tetragonal TiH2(101)/cubic PbTe(100) junction by ML-r2SCAN+rVV10 (remark: this method failed a lab check) => work of separation 0.74 J/m2
orthorhombic CaTiO3(001)/tetragonal HfO2(100) junction by ML-r2SCAN+rVV10 (remark: this method failed a lab check) => work of separation 1.76 J/m2
cubic PbTe(111)/cubic TbHg(110) junction by ML-r2SCAN+rVV10 (remark: this method failed a lab check) => work of separation 1.36 J/m2
cubic KH(110)/cubic ScPt3(100) junction, coincidence cell 2 by ML-r2SCAN+rVV10 (remark: this method failed a lab check) => work of separation 1.95 J/m2
cubic LaRh2(100)/monoclinic InGa3N4(010) [wurtzite (11-20)] junction by ML-r2SCAN+rVV10 (remark: this method failed a lab check) => work of separation 2.63 J/m2
tetragonal Sn(100)/cubic NdCd(110) junction, coincidence cell 4 by ML-r2SCAN+rVV10 (remark: this method failed a lab check) => work of separation 1.78 J/m2
InSe(0001) [P-6m2]/trigonal CaMg2As2(10-11) junction by ML-r2SCAN+rVV10 (remark: this method failed a lab check) => work of separation 0.33 J/m2
rhombohedral HgIn(01-12)/cubic RuSi(100) junction, coincidence cell 2 by ML-r2SCAN+rVV10 (remark: this method failed a lab check) => work of separation 2.14 J/m2